These calculated values have been blurred a little, so none is exact

bulk 2H-MoS2, Nb on the Mo sublattice immediately neighbouring an empty Mo lattice site
functional: approximate HSE06
binding energy (positive if they attract) (between neutral defects): 0.24 eV

β-Ga2O3, Cl_O substitution next to a Li atom occupying a Ga site
functional: approximate HSE06
charge-conserving binding energy for Cl_O(+1) + Li_Ga(-1) → Cl_O–Li_Ga(0): 1.49 eV

α-quartz SiO2, N on O's site next to interstitial Li
functional: approximate HSE06
remark: the host may rearrange around N_O–Li_i(-2); some electrons of N_O–Li_i(-2) may be the host's own
thermodynamic 0/-2 level above the valence band: 7.65 eV

rutile TiO2 [P42/mnm], Nb on Ti's site next to interstitial H
functional: approximate HSE06
remark: sensitive to the host's soft mode
binding energy (positive if they attract) (Fermi level at the host's own trapped electron's level): -0.43 eV

c-BN, O_N-Si_B complex
functional: approximate HSE06
binding energy of the neutral pair: 2.1 eV

GeO2 [P3121], S on the O site paired with a O vacancy in charge state 0, α-quartz
functional: approximate HSE06
remark: The program warned of excitonic_instability at the lowest form or on the highest hop, so an electronic state may not be the lowest; At the highest saddle the closed shell isn't the lowest electronic state
hopping barrier for long-range diffusion (along [0 0 1]): 3.75 eV

SiC [F-43m], interstitial gallium diffusion, 3C, charge +3
functional: approximate HSE06
energy barrier for diffusion (excluding formation) (in all three dimensions): 2.95 eV

HfO2 [Pca21], silicon at a hafnium site
functional: approximate HSE06
+1/0 thermodynamic level below the CBM: 4.96 eV